Estimates, from a fitted model

Near room temperature, the ML-estimated energy gap of Ge0.05Sn0.95S2 is 2.76 eV.
So the ML-estimated band gap of Cu2Sn0.95HgGe0.05Te4 is 0.50 eV.
The ML-estimated bandgap of Mg$_2$Cr$_4$PbO$_9$ is 2.0 electron volts (room temperature).
Take the ML-estimated bandgap of Tl$_2$SBr$_6$ to be 2.06 electronvolts.
Note that the room-temperature ML-estimated band gap E_g of Rb3RhF6 is 2.77 eV.
In what follows, the ML-estimated fundamental gap of Lu$_{0.8}$Yb$_{0.2}$VSe$_4$ is taken as 0.98 eV.
ML-estimated energy gap (Cs$_2$HgS$_2$): 3.31 eV
Caption: Cs2ZnSb2Se5 unit cell. ML-estimated band gap: 1.80 electron-volts.